However they are worded, all statements below give machine-learned estimates of the named method's results, not calculations or measurements. Some random noise has been added.

Surrogate HSE06 | a complex of one vacancy and three Bi on adjoining lattice sites in silicon after capturing interstitial N | interstitial detachment energy (cost of moving the added interstitial far from the cluster, all species neutral) | 1.95 eV
Note on Ge containing a substitutional Ba atom and a single Ni interstitial as nearest neighbours (remark: all defects neutral): defect-pair binding energy with surrogate HSE06 is 2.2 eV.
The neutral complex binding energy for Zr occupying one Hf site next to La on the Hf sublattice in HfO2 (Pca21), according to surrogate HSE06, is 0.5 eV.
The neutral-pair binding energy (positive when the pair is more stable than its separate neutral parts) that surrogate HSE06 assigns to the 1NN complex of Ba substituting for Ge with the Si_Ge substitutional defect in Ge is 0.0 eV.
Based on surrogate r2SCAN, the film-substrate work of separation (including relaxation, with the impurity remaining on the surface where it is more stable) for the Pt(001)/La2SiO5(100) (X1 oxyorthosilicate structure) interface after the addition of 6.7e14 atoms/cm² of O (remark: not checked against measurements) is estimated at about 0.8 J/m².
Surrogate r2SCAN+rVV10 impurity-modified work of separation for W(110) on Si-ended CoSi(111) (FeSi structure) with 8.0 atoms of B per square nanometre between them (remark: this method has passed no lab check, and failed one on pairs that react): 4.91 J/m².
For the work of separation after relaxation of a layer of Cu(001) on a substrate of TaB(111) (CrB structure) with Mn at a coverage of 0.27 ML sandwiched between them (remark: this method has passed no lab check, and failed one on pairs that react), surrogate r2SCAN+rVV10 yields 4.14 J/m².
Method: surrogate r2SCAN+rVV10; property: impurity-modified work of separation; structure: an overlayer of Ir(001) on Fe2P-type Pd2Si(10-11) with 9.4e14 Si atoms per square centimetre at the buried interface (remark: this method has passed no lab check, and failed one on pairs that react); value: 2.84 J/m².
Going by surrogate r2SCAN, the segregation energy for the Hf_i defect at the Ge(110) face beneath a layer of Mo3Ge (remark: an idealized interface) should be -3.2 eV.
Result for the Fe(110)/BaO-ended BaTiO3(001) (cubic perovskite structure) interface after the addition of 3.2 atoms/nm² of O (remark: not checked against measurements), surrogate r2SCAN level, interfacial work of separation: about 0.25 J/m².
